Surrogate-model predictions

- amorphous Si74Al19Sr7 oxynitride with 14% N: ML-r²SCAN with HSE06's shift (remark: a learned potential made the glass; this method failed a lab check) estimated E_Tauc 6.1 eV
- amorphous Si91Al9 oxynitride with 5% N: ML-r²SCAN with HSE06's shift (remark: a learned potential made the glass; this method failed a lab check) estimated E_Tauc 6.9 eV
- amorphous Te-Pb-O (cation ratio Te:Pb = 83:17): ML-r²SCAN with HSE06's shift (remark: a learned potential made the glass; this method failed a lab check) estimated E_Tauc 3.6 eV
- amorphous (Hf0.48Zr0.34Ge0.18)O2: ML-r²SCAN with HSE06's shift (remark: a learned potential made the glass; this method failed a lab check) estimated E_Tauc 5.3 eV
- amorphous Hf78Zr15Al7 oxide: ML-r²SCAN with HSE06's shift (remark: a learned potential made the glass; this method failed a lab check) estimated E_Tauc 5.4 eV
- amorphous Nb-Ti-Ga-O (cation ratio Nb:Ti:Ga = 63:26:11): ML-r²SCAN with HSE06's shift (remark: a learned potential made the glass; this method failed a lab check) estimated E_Tauc 4.2 eV
- amorphous Ge40Zr34Mo26 oxide: ML-r²SCAN with HSE06's shift (remark: a learned potential made the glass; this method failed a lab check) estimated E_Tauc 4.2 eV
- amorphous Sb-As-S (38 at.% As and 23 at.% S, balance Sb): ML-r²SCAN with HSE06's shift (remark: a learned potential made the glass; this method failed a lab check) estimated E_Tauc 0.5 eV
- amorphous Zn-W-Si-Sn-O (cation ratio Zn:W:Si:Sn = 40:32:20:8): ML-r²SCAN with HSE06's shift (remark: a learned potential made the glass; this method failed a lab check) estimated E_Tauc 4.3 eV
- amorphous Ti-Bi-O (cation ratio Ti:Bi = 60:40): ML-r²SCAN with HSE06's shift (remark: a learned potential made the glass; this method failed a lab check) estimated E_Tauc 3.6 eV
- amorphous Te-Ga-Sb-In (30 at.% Ga, 20 at.% Sb and 12 at.% In, balance Te): ML-r²SCAN with HSE06's shift (remark: a learned potential made the glass; this method failed a lab check) estimated E_Tauc 0.5 eV
- amorphous Ge-In (7 at.% In, balance Ge): ML-r²SCAN with HSE06's shift (remark: a learned potential made the glass; this method failed a lab check) estimated E_Tauc 0.4 eV